Estimates, from a fitted model

For each compound: ML-estimated melting point [kelvins]; ML-estimated thermal conductivity [W/m·K]; ML-estimated bulk modulus B [GPa]; ML-estimated volume per atom [Å³]
AlGaSe2 [I4/mcm]: 1100 2.59 30.0 24
Ca0.47Sr0.53F2: 1600 4.32 73 15.0
H2SeS4: 330 1.50 9.9 19.6
Li3GdF6: 1100 2.63 65 10.8
LiCo9ReTe3O22: 1500 2.89 152 10.9
MgGeP2 (magnesium germanium phosphide): 1300 21.5 71 22
CdH2: 450 3.70 28.4 12.4
CrTe4: 970 2.62 34.9 29
YbAl: 1300 20.7 52 24
PPt4: 1500 16.9 235 14.9
Cs1.55Rb0.45: 320 16.5 2.18 107
AuI3 (gold(III) iodide): 500 0.71 13.0 38
K3ErBr6: 970 0.80 13.9 36
Mo3Au: 1900 19.9 249 15.9
Gd6Ru2Cu: 1100 4.70 56 25
Ta3Ge: 2500 11.6 200 17.1
Se2Pb2Ir3: 1200 4.87 107 19.9
K7VAs4: 1000 0.93 19.5 33
W5S3: 2000 11.7 167 16.4
NaSeF5: 470 1.02 16.8 15.0
P3SbSnZn: 900 2.65 55 22
InAlO3: 2200 13.7 210 10.7
LuBr3 (lutetium(III) bromide): 1200 1.48 17.7 33
SrLi5: 470 40.8 11.7 28